A fitted model's guesses for real and hypothetical materials.

With ML-r2SCAN, we obtain for the calcium lanthanum chloride CaLa11Cl in C2/m a shear elastic modulus of 13.8 GPa.

With ML-HSE06, we obtain for SrSi2O2N2 in Cmc2_1 an optical dielectric constant of 3.30.

Calculations on 1L MoSe2/VSe2 with ML-r2SCAN+rVV10 with HSE06 band edges (remark: this method failed a lab check) yield a Φ_Bn of 1.28 eV.

Calculations on the (211) surface plane of ScPd5Zn2 intermetallic in I4/mmm with ML-PBEsol yield an electron work function of 4.42 eV.